Estimates for ideal, clean interfaces

When LaZn(111) grown on Fe4N(111) is calculated with ML-r²SCAN+rVV10, the work of separation (WoS) is 2.98 J/m2.
When YB2(11-20) grown on Xe(100) is calculated with ML-r²SCAN+rVV10 (remark: this method failed a lab check: work of separation), the work of separation (WoS) is 0.26 J/m2.
When V(110) on a spinel-type ZnAl2O4(001) substrate is calculated with ML-r²SCAN+rVV10 (remark: this method failed a lab check: a work of adhesion's change between two substrates), the interfacial cleavage energy is 1.81 J/m2.
When Cu3Au(111) on a scheelite-type SrMoO4(001) substrate is calculated with ML-r²SCAN+rVV10 (remark: this method failed a lab check: a work of adhesion's change between two substrates), the interfacial cleavage energy is 0.59 J/m2.
When Ba2Nb5O9(001) grown on LaP(100) is calculated with ML-r²SCAN+rVV10 (remark: this method failed a lab check: work of separation), the work of separation (WoS) is 2.08 J/m2.
When Pm-3m PbTiO3(100) on P63/mmc WSe2(0001) is calculated with ML-r²SCAN+rVV10, the work of separation (WoS) is 0.53 J/m2.
We ran ML-r²SCAN+rVV10 on Fe(110) on a TiO2(101) (anatase type) substrate (remark: this method failed a lab check: a work of adhesion's change between two substrates) and found that its interfacial cleavage energy is 1.5 J/m2.
We ran ML-r²SCAN+rVV10 on RbErO2(0001) grown on AgScSe2(10-10) and found that its work of separation (WoS) is 0.34 J/m2.
When PtSn2(111) grown on TiB(101) is calculated with ML-r²SCAN+rVV10, the work of separation (WoS) is 2.91 J/m2.
We ran ML-r²SCAN+rVV10 on TaRu(111) grown on rock-salt NbN(100) and found that its work of separation (WoS) is 3.18 J/m2.
We ran ML-r²SCAN+rVV10 on Tl(0001) on a Co2Si-type Ni2Si(101) substrate (remark: this method has passed no lab check, and failed one on pairs that react) and found that its interfacial cleavage energy is 1.7 J/m2.
We ran ML-r²SCAN+rVV10 on RuB2(110) grown on Pt2Si(101) and found that its work of separation (WoS) is 2.91 J/m2.
We ran ML-r²SCAN+rVV10 on CuPd(110) on IrO2(101) (rutile structure) (remark: this method has passed no lab check, and failed one on pairs that react) and found that its interfacial cleavage energy is 2.21 J/m2.
We ran ML-r²SCAN+rVV10 on Fe3Al(100) grown on Pt(110) and found that its work of separation (WoS) is 5.48 J/m2.
We ran ML-r²SCAN+rVV10 on Mo3Te4(01-12) grown on Y2Ti2O7(110) (remark: this method failed a lab check: work of separation) and found that its work of separation (WoS) is 0.63 J/m2.
When P63/mmc Nb2AlC(0001) on Fm-3m Al(111) is calculated with ML-r²SCAN+rVV10, the work of separation (WoS) is 3.87 J/m2.
We ran ML-r²SCAN+rVV10 on V2AlC(0001) grown on Sc2O2S(0001) (remark: this method failed a lab check: work of separation) and found that its work of separation (WoS) is 2.02 J/m2.
We ran ML-r²SCAN+rVV10 on K2SO4(001) grown on SrMg2Sb2(10-11) and found that its work of separation (WoS) is 0.41 J/m2.
We ran ML-r²SCAN+rVV10 on Tm(0001) grown on NdGa2(10-11) and found that its work of separation (WoS) is 2.58 J/m2.
We ran ML-r²SCAN+rVV10 on P63/mmc Ho(10-10) on Pm-3m Pd3Sn(100) and found that its work of separation (WoS) is 4.22 J/m2.
When LaSF(101) grown on MgO(100) is calculated with ML-r²SCAN+rVV10, the work of separation (WoS) is 0.5 J/m2.
We ran ML-r²SCAN+rVV10 on Fm-3m Cu(111) on Cmc21 Mg2PN3(100) (remark: this method failed a lab check: work of separation) and found that its work of separation (WoS) is 1.26 J/m2.
We ran ML-r²SCAN+rVV10 on V3Sn(110) grown on orthorhombic perovskite BaTiO3(010) (remark: this method failed a lab check: work of separation) and found that its work of separation (WoS) is 2.47 J/m2.
We ran ML-r²SCAN+rVV10 on NbGe2(0001) grown on ZrSe2(0001) (remark: this method failed a lab check: work of separation) and found that its work of separation (WoS) is 0.81 J/m2.